Formula & Space group & System & Theory & Remark & Result \\
\hline
In2Ni5 & P63/mmc & - & ML-r2SCAN meta-GGA & - & logarithmic volume derivative of the magnetic moment 3.36 \\
Ca$_8$H$_{16}$Cl$_2$O$_2$Pt & C2/c & - & ML-r2SCAN+rVV10 & - & density of states effective mass of holes 5.7 m_e \\
Dy$_2$Th$_4$ZnPd$_2$ intermetallic & Fd$\bar{3}$m & - & ML-r2SCAN meta-GGA & - & SOC-corrected cohesive energy 4.82 eV per atom \\
L12 ScRh$_3$(100) deposited on tetragonal InGaP$_2$(001) [zincblende (100)] & - & - & ML-r2SCAN+rVV10 with HSE06 band edges & this method failed a lab check & p-type Schottky barrier height 0.91 eV \\
Ag$_{16}$Pd$_8$Cl$_5$F$_{35}$ & Pbcm & calculated at 300 K & ML-r2SCAN+U & - & κ$_L$ 0.74 W m⁻¹ K⁻¹ \\
SrVCaNi2 & I-4m2 & - & ML-r2SCAN meta-GGA & - & ε$_2$ at 1.25 eV excluding the intraband (Drude) term 21.8 \\
rhombohedral Ga$_2$O$_3$(0001)/tetragonal SnO(001) & - & - & ML-r2SCAN+rVV10 & - & interfacial dipole energy 1.00 eV \\
mercury(II) metavanadate & Pbcn & - & ML-r2SCAN meta-GGA & - & electron Fröhlich coupling constant 3.40 \\